README: all listed values are machine-learned estimates of what the stated method would give and should not be cited as calculations or measurements. Some random noise has been added.

Density functional theory with surrogate HSE06 puts the binding energy (drop in energy from two distant neutral defects to one neutral pair) for O occupying one N site as a nearest neighbour of O substituting for N in β-Si3N4 at 0.8 eV.
Result for the 1NN complex of a single Hf interstitial with a single Cr interstitial in In0.5Ga0.5As, with In and Ga in alternate (001) planes (the real alloy is mostly random), surrogate HSE06 level, defect binding energy (pair and separate parts all uncharged, positive means bound): about 1.5 eV.
If you need the defect binding energy (pair and separate parts all uncharged, positive means bound) for substitutional H on the O site adjacent to the Br_O substitutional defect in TiO2 (I41/amd), surrogate HSE06 gives 1.8 eV.
Entry for interstitial Pd and Se substituting for O in adjacent positions in the CeO2 lattice: surrogate HSE06 binding energy (drop in energy from two distant neutral defects to one neutral pair) = 0.4 eV.
Here the binding energy for the vanadium interstitial with B on the W sublattice as its nearest neighbour in WSe2 (P63/mmc) (remark: all defects neutral) is given by surrogate HSE06 as 4.10 eV.
